Crystal; Symmetry; Case; Functional; Remark; Result
Ca/β-Ga2O3(001) interface; -; -; ML-r2SCAN with HSE06 band edges; this method failed a lab check; ΦBn -0.13 eV
Ho2O3(110) on AlAsO4(10-12), fit 2; -; -; ML-r2SCAN+rVV10 with HSE06 band edges; 4f levels left out; ΔEv (Ho2O3 relative to AlAsO4) 1.65 eV
Sr2ZnNi4Al3; P-4m2; -; ML-DFT (r2SCAN); -; modulus of rigidity 24.7 GPa
R-3m SrNiF6(11-20) on Fm-3m Cs2PtCl6(100); -; -; ML-r2SCAN+rVV10 with HSE06 band edges; -; ΔEv (SrNiF6 relative to Cs2PtCl6) -2.78 eV
bilayer Y2S3; -; -; ML-r2SCAN+rVV10; this method failed a lab check; work of adhesion (Wad) 0.296 J/m2
LiNbO3-type magnesium metastannate; -; (11-23)-oriented surface; ML-DFT (r2SCAN); -; E_surf 1.93 J/m2
Mg3S4; P-3m1, #164; Li interstitial, under the most favorable growth conditions for the defect; ML-r2SCAN+rVV10 with HSE06 band edges; further charges may be stable; defect formation energy at mid-gap 0.82 eV
CaTi4(AsO4)6; R-3, #148; -; ML-DD-r2SCANH with spin-orbit coupling; -; predicted bandgap 6.22 eV
FeAl3Si2(001)/AgCd2GaS4(100) stack; -; -; ML-r2SCAN+rVV10; this method failed a lab check; ideal work of separation (W_sep) 1.61 J/m2
KLu(SO4)2; P2/c; -; ML-DFT (r2SCAN); -; static εr 7.0
RbLi7Be8Ni4O16; Cm; -; ML-DFT (r2SCAN); -; enthalpy of formation -2.24 eV/atom
a-Fe33Ge20As42Te5 (at.%); -; -; ML-r2SCAN+rVV10; a learned potential made the glass; dens. 6.00 g cm⁻³
Hf3Cr8P7; C2/m, #12; (40-3)-oriented surface; ML-DFT (r2SCAN); -; E_surf 1.54 J/m2
Ra3Cu4Si3Au6Se14; P-1, #2; -; ML-DFT (r2SCAN); -; incompressibility 34.4 GPa
SnSe(010) [Cmcm] on Sc2O2S(0001); -; -; ML-r2SCAN+rVV10 with HSE06 band edges; -; ΔEv (SnSe relative to Sc2O2S) 1.58 eV
Sc6MgPd5; Immm, #71; -; ML-DFT (r2SCAN); -; plasma frequency ωp 4.29 eV
ordered Hf0.5Ti0.5O2; I41/a, #88; Li interstitial; ML-hybrid DFT (HSE06); further charges may be stable; transition level ε(+/0) measured from the VBM 4.08 eV
ordered NaGa2.5In1.5; P-4m2, #115; -; ML-DFT (r2SCAN); -; predicted bandgap 0.00 eV
antimony; R-3m, #166; isolated Ti solute atom; ML-r2SCAN+rVV10; -; heat of solution ΔH_sol from the pure element 0.70 eV
KMnInS3; Cm, #8; -; ML-r2SCAN+rVV10 and PBEsol+U; -; high-frequency relative permittivity 5.02
cobalt containing dissolved boron at 600 kelvin; -; -; ML-DFT (r2SCAN); -; segregation free energy at grain boundaries (ΔF_seg) -1.46 eV
chalcopyrite copper indium telluride; -; substitutional N impurity at the Te site; ML-r2SCAN+rVV10 with HSE06 band edges; further charges may be stable; transition level ε(0/-) measured from the VBM 0.02 eV
Er3InS6; Pnnm, #58; -; ML-r2SCAN+rVV10; -; incompressibility 93 GPa
Ir(110)/ZnGa2O4(111) stack; -; -; ML-r2SCAN+rVV10; this method failed a lab check; ideal work of separation (W_sep) 2.86 J/m2